ML-r2SCAN+rVV10 with HSE06 band edges gives Si on Ga's site in K3GaAs2 (P-1) (remark: further charges may be stable) a (+1/0) CTL above the VBM of 1.04 eV. ML-r2SCAN+rVV10 gives orthorhombic K<sub>3</sub>Rb<sub>3</sub>Na<sub>3</sub>InSb<sub>4</sub> (Immm) a shear modulus of 10.2 GPa.